Rough figures, taken from calculations and perturbed at random

[approximate HSE06] hexagonal La2O3, Y on La's site next to a vacancy of O: energy of the +2/+1 transition below the conduction band bottom = 1.56 eV
[approximate HSE06] wurtzite AlN, Zn_Al substitutional defect and a vacancy on the Al sublattice on neighbouring sites (remark: Zn_Al–v_Al can rearrange into a lower defect): -2/-3 transition level relative to the CBM (downward) = 2.6 eV
[approximate HSE06] α-quartz SiO2, substitutional As on the Si site and Ge on the Si sublattice on neighbouring sites: pair binding energy for a Fermi level at mid-gap = 0.39 eV
[approximate HSE06] α-Al2O3, Zr substituting for Al and a single Zr atom replacing Al on neighbouring sites: charge-neutral pair binding energy = 1.75 eV
[approximate r2SCAN] SiGe, F interstitial, q = +1, ordered zinc-blende (remark: At the lowest form or the saddle a carrier is only weakly bound, and spreads over much of the supercell): migration barrier (in all three dimensions) = 0.92 eV
[approximate HSE06] bulk 2H-MoS2, F on S's site next to Nb on Mo's site: complex binding energy for total charge -1 = 0.53 eV
[approximate HSE06] CdTe (F-43m), P migration by the vacancy mechanism, zinc-blende, on Te's site, paired with a vacancy of Te, charge +1: migration barrier (in all three dimensions) = 2.26 eV
[approximate HSE06] monoclinic ZrO2, first-neighbour pair formed by substitutional Hf on the Zr site and interstitial H: complex binding energy with E_F at the conduction band's bottom = 0.1 eV
[approximate HSE06] monoclinic HfO2, empty O lattice site next to a vacant Hf site (remark: v_Hf(-4) may not be converged): binding energy (attraction positive) for v_Hf(-4) + v_O(+2) → v_Hf–v_O(-2) = 3.53 eV
[approximate HSE06] wurtzite GaN (P63mc), complex of substitutional Ca on the Ga sublattice and a V_Ga vacancy (remark: the host may rearrange around Ca_Ga–v_Ga(-1); Ca_Ga–v_Ga can rearrange into a lower defect): binding energy of the -1 complex = 1.19 eV
[approximate r2SCAN] CoSi2, mobile interstitial C, fluorite-type (remark: The final single points moved r2SCAN's barrier by -0.31 eV, so it depends on the k-points, or on which electronic state a run finds; In r2SCAN a form with the displaced host atom further from the guest, or the host further rearranged, lies up to 0.5 eV below the lowest compact form): long-range migration barrier (at least along [0 1 1]) = 1.18 eV
[approximate HSE06] zinc-blende GaAs (F-43m), Ga-on-As substitution in the first coordination shell of Se occupying one As site: binding energy (positive if they attract) (Ga_As(-2) + Se_As(+1) → Ga_As–Se_As(-1)) = 0.19 eV